| Crystal | Symmetry | Case | Theory | Remark | Result |
|---|---|---|---|---|---|
| V2RhPt5 | Pbam | one rhodium and one vanadium atom with their lattice sites swapped, charge: 0 | ML-DFT-r2SCAN | - | site-exchange energy for two neighboring atoms 0.5 eV |
| 70.1TeO2·18.8Ta2O5·11B2O3 glass | - | - | ML-r²SCAN+rVV10 | a learned potential made the glass | ρ 5.8 g/cm3 |
| W2B on Ge(001) | - | - | ML-r²SCAN with HSE06 band edges | this method failed a lab check | Schottky barrier to the conduction band 0.6 eV |
| C7H6BrCl | Pna21 | at 300 K | ML-r²SCAN+rVV10 | - | phonon thermal conductivity of the isotopically pure crystal 1.3 W/mK |